formula & symmetry & method & static permittivity \\
\hline
SrCa(CO3)2 & P321 & ML-r2SCAN & 7.6 \\
monoclinic SiAg$_{3}$SnBi$_{2}$HO$_{8}$ & P2$_{1}$ & ML-r2SCAN & 17.2 \\
tetragonal Na$_{3}$GaAs$_{2}$ & P4 & ML-r2SCAN & 15.9 \\
HgMg3Te4 & P-43m & ML-r2SCAN & 10.0 \\
orthorhombic PbLi$_{2}$Se$_{2}$ & Pnma & ML-r2SCAN & 29.5 \\
triclinic RaSr$_{2}$CaUO$_{7}$ & P$\bar{1}$ & ML-r2SCAN & 16.2 \\
Ga1 Ge1 Mn1 O5 & #58 & ML-r2SCAN and HSE06 & 8.5 \\
trigonal LaGeSbO$_{6}$ & P312 & ML-r2SCAN & 14.0 \\
Pb2BiAlS5 & Cmc21 & ML-HSE06+D3 & 52.4 \\
monoclinic ordered Hg$_{0.5}$Zn$_{0.5}$As$_{2}$ & C2 & ML-r2SCAN & 17.8 \\
tetragonal RaMn$_{2}$Sb$_{2}$ & I4/mmm & ML-r2SCAN and r2SCAN+rVV10 & 19.4 \\
rhombohedral ZrPtF$_{6}$ & R$\bar{3}$ & ML-r2SCAN+U and HSE06 & 5.97 \\
triclinic AgCoV$_{2}$O$_{7}$ & P$\bar{1}$ & ML-r2SCAN+U and HSE06 & 12.7 \\
tetragonal Ba$_{8}$HfTi$_{7}$O$_{24}$ & I4/mmm & ML-r2SCAN and HSE06 & 117 \\
triclinic Cd$_{2}$InGaGe$_{2}$N$_{6}$ & P$\bar{1}$ & ML-r2SCAN & 11.8 \\
rhombohedral Ba$_{3}$SrMg$_{2}$Mo$_{2}$O$_{12}$ & R3m & ML-r2SCAN & 28.9 \\